Machine-learning estimates, not calculations

wurtzite GaN (P63mc), interstitial Be next to interstitial Fe; ML-HSE06 (remark: shallow levels aren't counted); +3/+2 ionization level above the VBM: 1.55 eV
cubic ZnTe (F4̄3m, cubic), vanadium interstitial defect next to a tungsten-for-zinc substitution; estimated HSE06; binding energy (positive if they attract) (between neutral defects): 0.84 eV
ZnS (F-43m), Hf in interstitial configuration, q = +1, zinc-blende; ML-predicted r2SCAN; migration barrier: 1.24 eV
monoclinic HfO2 (P21/c), nearest-neighbor pair of zirconium on the hafnium site and a phosphorus atom occupying an oxygen site; ML-predicted HSE06 (remark: shallow levels aren't counted); energy of the +1/-1 transition above the valence band top: 2.46 eV
monoclinic ZrO2 (P21/c), complex of Ti occupying one Zr site and the O-on-Zr substitution at nearest-neighbour separation; ML-estimated HSE06; complex binding energy, O_Zr(+2) + Ti_Zr(+1) → O_Zr–Ti_Zr(+3): 0.44 eV
bixbyite Sc2O3, Nb replacing a Sc atom beside N substituting for O; ML-predicted HSE06 (remark: shallow levels aren't counted); ε(+6/+4) referenced to the valence band edge: 0.89 eV
HfZrO4 (Pc), W_Zr substitution beside a Sc_Hf substitution, an ordered alloy; ML-HSE06 (remark: shallow levels aren't counted); charge transition level (-4/-5) below the conduction band minimum: 0.08 eV
4H-SiC (P63mc), Sb on Si's site next to vanadium (V, which isn't a vacancy) on Si's site; estimated DFT-HSE06; binding energy (positive if they attract) (Sb_Si(+1) + vanadium_Si(0) → Sb_Si–vanadium_Si(+1)): 0.11 eV